Estimated by a model fitted to DFT

Q: What does ML-predicted r2SCAN+rVV10 give for a cubic Ir(111)/cubic TmAu(111) stack?
A: The work of separation is 3.86 J/m².

Task: estimate the ML-predicted r2SCAN+rVV10 result for a hexagonal Sc₅Si₃(101̄0)/tetragonal CuAl₂(101) stack.
Answer: work of separation 2.83 J/m²